Learned estimates of DFT results for materials that may not exist:

Within ML-r2SCAN meta-GGA, tetragonal Mn1 Pt2 Sc1 (I4/mmm) is found to have a predicted band gap Eg of 0.00 eV.

Within ML-r2SCAN meta-GGA, monoclinic Nb2 O9 V1 Y1 (Cm) (calculated at 300 K) is found to have a monoisotopic lattice thermal conductivity of 2.16 W/(m·K).